# Learned estimates of DFT results

ML-r2SCAN with HSE06 band edges run on Ta2B on BP(001) (remark: this method failed a lab check) finished: electron barrier = 1.02 eV
ML-r2SCAN with HSE06 band edges run on LaTe on GaN(000-1) (remark: this method failed a lab check) finished: electron barrier = 1.34 eV
ML-r2SCAN with HSE06 band edges run on ScGe deposited on InP(001) (remark: this method failed a lab check) finished: electron barrier = 0.16 eV
ML-r2SCAN with HSE06 band edges run on La5Si3 deposited on SiGe(001) (remark: this method failed a lab check) finished: electron barrier = 0.41 eV
ML-r2SCAN with HSE06 band edges run on HfNi2Ga deposited on Ga2AsSb(001) (remark: this method failed a lab check) finished: electron barrier = 0.02 eV
ML-r2SCAN with HSE06 band edges run on Y2C deposited on AlN(10-10) (remark: this method failed a lab check) finished: electron barrier = 2.48 eV
ML-r2SCAN with HSE06 band edges run on ZrZn2 on Si(110), with segregated Ge (remark: this method failed a lab check) finished: electron barrier = 0.33 eV
ML-r2SCAN with HSE06 band edges run on HfPt3 deposited on ZnS(001) (remark: this method failed a lab check) finished: electron barrier = 1.28 eV